These calculated values have been blurred a little, so none is exact.

The predicted energy of segregation per defect for a (10-14) grain boundary in Ru with C in hole 1 and C in hole 2 and S for its tight atom, using approximate r2SCAN (Ansatz, on a learned potential's structure, mesh ang: 32), is about -1.84 eV.
Estimated energy of segregation per defect for the Mo Σ3(112) grain boundary with O substituted at the loose site (2× supercell) (approximate LDA (VASP, on a learned potential's structure, mesh ang: 40)): -0.29 eV.
Density functional theory with approximate HSE06 (Ansatz, on a learned potential's structure, coarse mesh) puts the energy of segregation per defect for a Σ13(320) grain boundary in Rh with S in hole 1 and Si for its roomy atom and P for its tight atom at -1.04 eV.
Approximate r²SCAN | the cobalt Σ5(310) boundary with an interstitial boron impurity at site #1 | energy of segregation per defect | -2.37 eV
The approximate r2SCAN (Ansatz, on a learned potential's structure, mesh ang: 32) data give the energy of segregation per defect for a Σ3(111) grain boundary in Cu, second form, with C in hole 1 and its roomy atom taken out and S for its tight atom, in a 4-fold cell as about -0.7 eV.
For a Σ3 (110) twist grain boundary in Mo with O at interstitial site 1, the energy of segregation per defect expected from approximate r2SCAN (Ansatz, on a learned potential's structure, cutoff ev: 650, mesh ang: 32) is about -2.23 eV.
Within the approximate HSE06 (Ansatz, on a learned potential's structure, mesh ang: 32) approximation, the energy of segregation per defect for a Σ3 (112) twin boundary in copper with sulfur replacing the host atom at the spacious site takes the value -0.1 eV.
Note that the approximate r2SCAN (Ansatz, relaxing) energy of segregation per defect for a Σ11(113) grain boundary in Cu with C in hole 1, in a 2-fold cell is about -1.2 eV.
Note that the approximate r2SCAN (VASP, on a learned potential's structure, cutoff ev: 450, mesh ang: 32) energy of segregation per defect for a Σ = 9 (221) grain boundary in Ir with solute O in interstitial void 1 is -0.6 eV.
